Rough figures, taken from calculations and perturbed at random.

Within approximate r²SCAN, the migration energy barrier along the [0 0 1] direction for Sn hopping between interstitial positions in Ga2O3 (gallium sesquioxide) (C2/m, β-phase, 4+ charge state) (remark: r2SCAN's barrier changed by +0.36 eV from the smaller supercell to the larger, so it may not be converged in the cell's size; In r2SCAN a form with the displaced host atom further from the guest, or the host further rearranged, lies up to 0.5 eV below the lowest compact form) comes to 0.91 eV.
We report the approximate r2SCAN+rVV10 with HSE06 band edges conduction-band edge of InOCl above that of BiOCl for indium oxychloride/bismuth oxychloride bilayer as about 0.11 eV.
The grain boundary segregation free energy for the Ta impurity in Ti at T = 850 K, according to approximate r²SCAN, is about -0.16 eV.
Method: approximate r²SCAN; property: migration energy barrier along the [0 0 1] direction; structure: In hopping between interstitial positions in HfO2 (hafnium(IV) oxide) (Pca21, polar orthorhombic, 1+ charge state); value: 1.52 eV.
Next is vacancy-mediated Sn diffusion on the Zn sublattice in ZnSe (zinc monoselenide) (F-43m, zinc-blende, neutral charge state), where approximate HSE puts the energy of the highest saddle point for an impurity jump at 1.31 eV.
We consider an Al atom occupying a Si lattice site adjacent to a vacancy on the O sublattice in zircon-type ZrSiO4, for which the approximate HSE complex binding energy (neutral defects, > 0 is attractive) is about 3.47 eV.
With exchange and correlation described by approximate HSE, the (2−/1−) defect level above the top of the valence band for a Lu atom occupying a Hf lattice site adjacent to a vacancy on the O sublattice in monoclinic hafnium(IV) oxide (P21/c) is 5.73 eV.
Turning to a La atom occupying a Zr lattice site adjacent to an Y atom occupying a Zr lattice site in HfZrO4 (hafnium zirconate) (Pc, modeled as an ordered alloy) (remark: the host may rearrange around La_Zr–Y_Zr(+2); the host may rearrange around La_Zr–Y_Zr(+1)), the approximate HSE (1+/2+) defect level above the top of the valence band amounts to about 0.27 eV.
Approximate HSE06 + spin-orbit coupling electron barrier height shift for the As-on-Si defect in atomic layer 1 (site 1, next to 4 Si atoms) of the Si/amorphous Y0.33Si0.67 junction, sample 4: -0.2 eV.
If approximate r2SCAN+rVV10 with HSE06 band edges is used for a SrSi6N8(010)/hafnium oxide (010) [Pbca] heterostructure, the resulting conduction-band edge of SrSi6N8 above that of HfO2 is about -0.28 eV.
We consider the copper interstitial at the interface between In0.25Ga0.75N and the GaN(0001) substrate (2.85×10¹⁴ cm⁻²), for which the approximate HSE E(solute at interface) − E(solute in bulk In0.25Ga0.75N) is about 0.1 eV.
Result for the Ga impurity in Mo at T = 700 K, approximate r²SCAN level, grain boundary segregation free energy: about -0.62 eV.
